Surrogate-model predictions

According to ML-HSE, an interstitial manganese atom next to an interstitial potassium atom in diamond-cubic germanium (space group Fd-3m) (remark: shallow levels aren't counted) has a (+/0) CTL below the CBM of 0.05 eV.
At the ML-predicted r²SCAN level, P migration by the vacancy mechanism in NiSi2 (space group Fm-3m) (fluorite-type, on Ni's site, paired with a vacancy of Ni) shows a migration barrier of 2.6 eV.
According to ML-estimated r²SCAN, the tellurium–vacancy pair moving on the oxygen sublattice in α-quartz germanium dioxide (neutral) has a migration barrier of 3.59 eV.
According to ML-HSE, a magnesium-for-hafnium substitution next to an indium-for-silicon substitution in hafnon (hafnium silicate) (remark: shallow levels aren't counted) has a (-/2-) CTL above the VBM of 1.52 eV.
According to estimated HSE, As on N's site next to interstitial O in wurtzite GaN (space group P63mc) has an E_bind for As_N× + O_i′′ -> (As_N–O_i)′′ (positive if bound) of 0.2 eV.
At the ML-estimated HSE level, a titanium-for-silicon substitution next to a carbon antisite on the silicon site in 4H-silicon carbide shows an E_bind for neutral pair from neutral constituents (positive if bound) of 0.07 eV.
At the ML-predicted HSE level, an interstitial nickel atom next to a scandium-for-zinc substitution in wurtzite zinc oxide shows an E_bind for Sc_Zn• + Ni_i× -> (Sc_Zn–Ni_i)• (positive if bound) of 0.07 eV.
At the ML-estimated HSE level, B on W's site next to Hf on W's site in 2H-WS2 (space group P63/mmc) shows an E_bind for p-type limit, EF = Ev (positive if bound) of 0.57 eV.
At the surrogate HSE level, a lanthanum-for-silicon substitution next to a germanium-for-silicon substitution in beta-silicon nitride (remark: shallow levels aren't counted) shows a (-/4-) CTL above the VBM of 5.56 eV.
According to ML-estimated HSE, a tantalum-for-zirconium substitution next to an indium-for-zirconium substitution in monoclinic zirconia has an E_bind for In_Zr• + Ta_Zr• -> (In_Zr–Ta_Zr)•• (positive if bound) of -0.05 eV.
At the surrogate HSE level, Sc_i migration in wurtzite aluminum nitride (+3 charge state) shows a migration barrier of 1.71 eV.
According to ML-estimated HSE, W migration by the interstitial mechanism in InGaZnO4 (space group P2/m) (ordered crystalline, charge +2) has a migration barrier of 1.31 eV.
At the estimated r²SCAN level, Cl_i migration in zinc-blende ZnS (+3 charge state) shows a migration barrier of 1.38 eV.
According to ML-predicted r²SCAN, H_i migration in orthorhombic nickel monosilicide has a migration barrier of 0.5 eV.
According to ML-HSE, a phosphorus vacancy next to an arsenic-for-indium substitution in zinc-blende indium phosphide (space group F-43m) has an E_bind for As_In× + V_P′ -> (As_In–V_P)′ (positive if bound) of 1.08 eV.
At the ML-estimated HSE level, an interstitial oxygen atom next to an interstitial copper atom in zinc-blende gallium antimonide shows an E_bind for neutral pair from neutral constituents (positive if bound) of 0.18 eV.
At the estimated HSE level, a magnesium-for-hafnium substitution next to a copper-for-hafnium substitution in o-hafnium oxide (space group Pca21) (remark: shallow levels aren't counted) shows a (-/2-) CTL above the VBM of 1.65 eV.
At the ML-HSE level, a tungsten-for-indium substitution next to a chlorine-for-oxygen substitution in bixbyite indium oxide (space group Ia-3) shows an E_bind for n-type limit, EF = Ec (positive if bound) of -0.73 eV.
At the surrogate HSE level, a titanium-for-magnesium substitution next to a titanium-for-magnesium substitution in MgO (magnesium oxide) (space group Fm-3m) shows an E_bind for Ti_Mg× + Ti_Mg• -> (Ti_Mg–Ti_Mg)• (positive if bound) of 0.42 eV.
At the ML-estimated HSE level, Ag on B's site next to N on B's site in h-BN (space group P63/mmc) shows an E_bind for EF = Ev + Eg/2 (positive if bound) of 2.35 eV.
At the surrogate HSE level, a lanthanum-for-titanium substitution next to a chlorine-for-oxygen substitution in rutile titanium dioxide (remark: shallow levels aren't counted) shows a (4+/2+) CTL above the VBM of 0.42 eV.
At the ML-estimated HSE level, I on O's site next to a vacancy of Ga in beta-Ga2O3 (space group C2/m) shows an E_bind for n-type limit, EF = Ec (positive if bound) of 2.93 eV.
According to ML-predicted HSE, an interstitial carbon atom next to a sodium-for-zirconium substitution in ordered Hf0.5Zr0.5O2 (space group Pc) (an ordered alloy) (remark: shallow levels aren't counted) has a (2-/3-) CTL below the CBM of 1.85 eV.
At the estimated HSE level, a titanium-for-scandium substitution next to a nitrogen-for-oxygen substitution in cubic scandium oxide (remark: shallow levels aren't counted) shows a (0/-) CTL above the VBM of 4.55 eV.
According to ML-estimated HSE, a tungsten-for-zinc substitution next to a hafnium-for-zinc substitution in zinc-blende ZnSe has an E_bind for Hf_Zn•• + W_Zn× -> (Hf_Zn–W_Zn)•• (positive if bound) of 0.3 eV.
At the ML-predicted HSE level, C migration by the interstitial mechanism in Y3Al5O12 (space group Ia-3d) (garnet, charge +4) shows a migration barrier of 1.47 eV.
At the surrogate HSE level, a tantalum-for-aluminum substitution next to a tin-for-aluminum substitution in α-alumina shows an E_bind for Sn_Al• + Ta_Al• -> (Sn_Al–Ta_Al)•• (positive if bound) of -0.3 eV.
According to ML-HSE, a silicon-for-lanthanum substitution next to a beryllium-for-aluminum substitution in rhombohedral perovskite lanthanum aluminate (remark: shallow levels aren't counted) has a (2+/+) CTL above the VBM of 0.74 eV.
According to ML-estimated HSE, a zinc-for-calcium substitution next to a phosphorus-for-fluorine substitution in cubic calcium fluoride (remark: shallow levels aren't counted) has a (6+/4+) CTL above the VBM of 1.83 eV.
According to ML-HSE, Al on Ge's site next to a vacancy of Si in zinc-blende SiGe (space group F-43m) (an ordered alloy) has an E_bind for neutral pair from neutral constituents (positive if bound) of 1.14 eV.
According to ML-estimated HSE, Ge on C's site next to interstitial O in C (space group Fd-3m) (remark: shallow levels aren't counted) has a (+/0) CTL above the VBM of 0.24 eV.
According to ML-estimated HSE, a lanthanum-for-silicon substitution next to a boron-for-silicon substitution in sinoite (disilicon dinitride oxide) (remark: shallow levels aren't counted) has a (-/2-) CTL above the VBM of 2.87 eV.